Rough figures, taken from calculations and perturbed at random.

Evaluating the maximum saddle-point energy of jumps in which the solute moves for N-vacancy-assisted migration of N-site O in GaN (#186, wurtzite, charge state +2) (remark: The guest and the vacancy have formal charges of one sign, so they may repel, and be kept together only by the definition) with approximate HSE06 gives 4.28 eV.
Note that the approximate r2SCAN maximum saddle-point energy of jumps in which the solute moves for O-vacancy-assisted migration of O-site N in Sc2O3 (#206, bixbyite, charge state +1) is about 1.62 eV.
With exchange and correlation described by approximate HSE06, the maximum saddle-point energy of jumps in which the solute moves for Ga-vacancy-assisted migration of Ga-site Zn in GaP (#216, zinc-blende, charge state -4) (remark: The guest and the vacancy have formal charges of one sign, so they may repel, and be kept together only by the definition) is 2.04 eV.
For Zr migration by the vacancy mechanism in YOF (R-3m, rhombohedral, on Y's site, paired with a vacancy of Y, charge -2) (remark: In r2SCAN the search met a form with two or more host atoms on other elements' sites, 3.0 eV under the path's top), the approximate r2SCAN maximum saddle-point energy of jumps in which the solute moves is about 2.68 eV.
This section concerns Ta-vacancy-assisted migration of Ta-site Ag in TaC (#225, rock-salt) (remark: The lowest form has the vacancy as far from the guest as the definition allows, so they may repel, and be kept together only by the definition), whose maximum saddle-point energy of jumps in which the solute moves in approximate r2SCAN is 1.4 eV.
Using approximate HSE06, we find that the maximum saddle-point energy of jumps in which the solute moves for Ge migration by the vacancy mechanism in Sc2O3 (Ia-3, bixbyite, on Sc's site, paired with a vacancy of Sc, charge -2) is 1.90 eV.
The approximate r2SCAN number for the maximum saddle-point energy of jumps in which the solute moves of Ta-vacancy-assisted migration of Ta-site Pt in TaN (#187, WC-type) is 2.98 eV.
Method: approximate HSE06; property: maximum saddle-point energy of jumps in which the solute moves; structure: Ca-vacancy-assisted migration of Ca-site Na in CaF2 (#225, fluorite-type, charge state -3) (remark: The guest and the vacancy have formal charges of one sign, so they may repel, and be kept together only by the definition); value: about 1.10 eV.
Checked the approximate r2SCAN maximum saddle-point energy of jumps in which the solute moves for Be migration by the vacancy mechanism in La2O3 (P-3m1, hexagonal, on La's site, paired with a vacancy of La, charge -4) (remark: The guest and the vacancy have formal charges of one sign, so they may repel, and be kept together only by the definition) and got 1.2 eV.
Within approximate HSE06, the maximum saddle-point energy of jumps in which the solute moves for O-vacancy-assisted migration of O-site F in BeO (#186, wurtzite, charge state +1) (remark: At the highest saddle the closed shell isn't the lowest electronic state) comes to about 4.58 eV.
Modelling Co-vacancy-assisted migration of Co-site Cu in CoSi2 (#225, fluorite-type) with approximate r2SCAN, one finds that the maximum saddle-point energy of jumps in which the solute moves is about 2.75 eV.
We report the approximate r2SCAN maximum saddle-point energy of jumps in which the solute moves for Ga-vacancy-assisted migration of Ga-site In in GaP (#216, zinc-blende, charge state -3) (remark: The r2SCAN search in 216 sites also met a path whose top is at only about 2.1 eV) as 1.48 eV.
Question: For Fe migration by the vacancy mechanism in GaSb (F-43m, zinc-blende, on Ga's site, paired with a vacancy of Ga, charge -3, unpaired electrons: 5), what is the maximum saddle-point energy of jumps in which the solute moves in approximate r2SCAN? Answer: 1.2 eV.
